A fitted model's guesses for possibly hypothetical materials:

Task: estimate the ML-r²SCAN result for Hf2Zr2P3Pd in P6_3/mmc, No. 194.
Answer: room-temperature resistivity 59 micro-ohm cm

Q: What does ML-r²SCAN give for Hf5CrN5 in C2/m, No. 12?
A: The room-temperature resistivity is 56 micro-ohm cm.

Task: estimate the ML-r²SCAN result for CaYPt in P-62m, No. 189.
Answer: room-temperature resistivity 102 micro-ohm cm

Q: What does ML-r²SCAN give for Ir2Pt in P-3m1, No. 164?
A: The room-temperature resistivity is 8.5 micro-ohm cm.

Q: What does ML-r²SCAN give for MnPtSi in F-43m, No. 216?
A: The room-temperature resistivity is 21.1 micro-ohm cm.

Task: estimate the ML-r²SCAN result for SmNiMg2 in Cmcm, No. 63.
Answer: room-temperature resistivity 37.1 micro-ohm cm

Q: What does ML-r²SCAN give for TiSc2Ga4 in Immm, No. 71?
A: The room-temperature resistivity is 48 micro-ohm cm.

Q: What does ML-r²SCAN give for Sc8Co8NiIr2W in P-3m1, No. 164?
A: The room-temperature resistivity is 19.1 micro-ohm cm.

Task: estimate the ML-r²SCAN result for Mg3GaN in Pm-3m, No. 221.
Answer: room-temperature resistivity 16.9 micro-ohm cm

Task: estimate the ML-PBEsol result for GdPtPd in P-62m, No. 189.
Answer: room-temperature resistivity 26.0 micro-ohm cm

Task: estimate the ML-r²SCAN result for Sc8NbV5BiSb7 in I-4, No. 82.
Answer: room-temperature resistivity 126 micro-ohm cm

Task: estimate the ML-r²SCAN result for Ca2SnBi5 in Cmmm.
Answer: room-temperature resistivity 45.7 micro-ohm cm

Task: estimate the ML-r²SCAN result for CdYPt in Cmcm, No. 63.
Answer: room-temperature resistivity 17.6 micro-ohm cm

Q: What does ML-r²SCAN give for Zr9Co2P4 in P4/mbm?
A: The room-temperature resistivity is 117 micro-ohm cm.

Q: What does ML-PBEsol give for Hf3ZnN in Cmcm, No. 63?
A: The room-temperature resistivity is 44.2 micro-ohm cm.

Task: estimate the ML-PBEsol result for Ni6CuSb in Immm.
Answer: room-temperature resistivity 13.3 micro-ohm cm